Machine-learning estimates, not calculations

When rhombohedral RbLuSe$_2$(0001) on orthorhombic Cs$_2$Se$_3$(110) is calculated with estimated r²SCAN+rVV10, the W$_{sep}$ is 0.4 J m⁻².

We ran estimated r²SCAN+rVV10 on tetragonal Ca$_4$As$_2$O(001) on tetragonal Na$_2$HgO$_2$(001) and found that its W$_{sep}$ is 0.9 J m⁻².

We ran estimated r²SCAN+rVV10 on fcc Au(111) on orthorhombic Ta$_3$N$_5$(001) (remark: this method failed a lab check: work of separation) and found that its W$_{sep}$ is 1.3 J m⁻².

We ran estimated r²SCAN+rVV10 on β′-TaRu(110) on hexagonal AlN(10$\bar{1}$0) (remark: this method failed a lab check: work of separation) and found that its W$_{sep}$ is 2.8 J m⁻².

When cubic KZnF$_3$(100) on monoclinic Ba$_2$ZnO$_3$(001) is calculated with estimated r²SCAN+rVV10, the W$_{sep}$ is 1.5 J m⁻².

We ran estimated r²SCAN+rVV10 on orthorhombic PtSi(100) on rhombohedral Pt$_2$Te$_3$(0001) and found that its W$_{sep}$ is 0.9 J m⁻².

When Pm-3m TmMg(110) on Fm-3m Mg2Sn(110) is calculated with estimated r²SCAN+rVV10 (remark: this method failed a lab check: work of separation), the W$_{sep}$ is 1.7 J m⁻².

When cubic CoSi$_2$(110) on B2 TiRe(110) is calculated with estimated r²SCAN+rVV10, the W$_{sep}$ is 4.8 J m⁻².

When Pmmn TaNi3(010) on P63/mmc TiSe(10-10) is calculated with estimated r²SCAN+rVV10, the W$_{sep}$ is 3 J m⁻².

When cubic LiCl(100) on trigonal Te(10$\bar{1}$0) is calculated with estimated r²SCAN+rVV10, the W$_{sep}$ is 0.2 J m⁻².

When Immm Nb3B4(001) on P21/c NdPO4(010) is calculated with estimated r²SCAN+rVV10 (remark: this method failed a lab check: work of separation), the W$_{sep}$ is 1.5 J m⁻².

We ran estimated r²SCAN+rVV10 on rhombohedral ZnTiO$_3$(10$\bar{1}$4) on cubic C(100) and found that its W$_{sep}$ is 1.8 J m⁻².